This document contains no calculations or measurements, only machine-learned estimates of what each named method would give. Some random noise has been added.

In the case of a film of Au(111) on WO3(001) with an amount of H equivalent to 0.20 ML at the interface (remark: this method failed a lab check: a work of adhesion's change between two substrates), the relaxed adhesion energy (work per area to split the interface, minimized over which surface keeps the impurity) from ML-estimated r²SCAN+rVV10 is 0.3 J/m2.
Within ML-estimated r²SCAN, the work of separation after relaxation for the Ni(111)-on-Y2O3(110) interface carrying Cl at 5.1 atoms per nm² (remark: not checked against measurements) comes to 0.22 J/m2.
In the case of the Ba(110)/MgO(001) interface after the addition of N at an areal density of 10.4 nm^-2 (remark: this method failed a lab check: a work of adhesion's change between two substrates), the relaxed work of adhesion from ML-estimated r²SCAN+rVV10 is 0.28 J/m2.
Checked the ML-estimated r²SCAN work of separation (relaxed separated slabs minus the joined interface, per unit area, with the impurity on its preferred side) for a film of Pb(111) on B-ended TaB2(0001) with 9.4 Cl atoms per square nanometre at the interface (remark: not checked against measurements) and got 0.03 J/m2.
Note on the Ir(111)/YF3(111) junction incorporating 5.0 atoms/nm² of O (remark: not checked against measurements): work of separation (relaxed, with the impurity staying on whichever surface gives the lower energy) with ML-estimated r²SCAN is 0.2 J/m2.
We consider a film of Sb(0001) on W2B(101) with F at a dose of 7.9e14 cm^-2 at the interface (remark: this method has passed no lab check, and failed one on pairs that react), for which the ML-estimated r²SCAN+rVV10 relaxed separation work (lower of the values for leaving the impurity on the film or on the substrate) is 0.4 J/m2.
Method: ML-estimated r²SCAN; property: relaxed work of separation; structure: a film of Rh(001) on CaF2(111) with 3.0 P atoms per square nanometre at the interface (remark: not checked against measurements); value: 0.03 J/m2.
For the interface between Ag(001) and SnO2(110) containing H impurities at 4.7e14 cm⁻² (remark: not checked against measurements), we find the ML-estimated r²SCAN relaxed work of separation (cost per unit area of detaching the film, with the impurity on the more favourable face) to be 0.4 J/m2.
In ML-estimated r²SCAN, the interfacial work of separation associated with the TiAl(101)/Pd-ended PdCoO2(0001) interface after the addition of O at 2.9 atoms per nm² (remark: not checked against measurements) is 4.4 J/m2.
